Surrogate-model predictions

crystal & method & work of separation [J/m²] \\
\hline
cubic Sc$_{3}$InN (111)/trigonal PtSe$_{2}$ (0001) interface & estimated r2SCAN+rVV10 & 2.13 \\
trigonal Sm$_{2}$O$_{2}$S (01$\bar{1}$1)/α-Li$_{3}$N (10$\bar{1}$0) interface & estimated r2SCAN+rVV10 & 0.91 \\